Estimates, from a fitted model

Each compound, then its ML-estimated energy gap [eV]
MgSeO2: 3.49
Cu2ZnSnS0.49Se3.51: 1.07
Ni0.89Fe0.11O: 3.74
Rb4O3: 2.37
Ag2ZnSnTeS3: 1.49
Sr2.97Ba0.03P2S8: 3.49
Cu2NbKO4: 2.57
K0.98Li0.02ClF4: 4.44
La2Li6ZnSe7: 2.53
Yb0.8Eu0.2Te: 1.60
Ge0.34Hf0.66O2: 5.55
Hg5Sn9Cs6S26: 2.52
HgGa4TeAs4: 0.75
MgB3PbN5: 2.86
Sm(InS2)3: 1.11
Sn10B3O13F3: 2.88
Ag6PSe5Br: 1.51
In3N4: 1.06
Gd2KCs3Se5: 2.67
Bi9.9Y0.1O24Se3: 3.20
CsSi0.1Ge0.9S3: 2.85
Ag2.05Hg0.98Ge0.099Sn0.891Se4: 0.68
Ag2S4Si0.75Sn0.25Zn: 2.75
P21/c SnSr2S5: 2.29
BiMg3: 0.20
Cd3Mn2Gd3Cs3Se11: 2.33
Pnma Na3BTe0.15Se2.85: 2.78
NbCuO2: 1.19
Mn0.9Co0.1Sb2O4: 2.53
Sn0.83Al0.17O2: 4.13
Nb2Bi0.1P3.9O15: 3.90
Y0.99Ag0.01SF: 3.61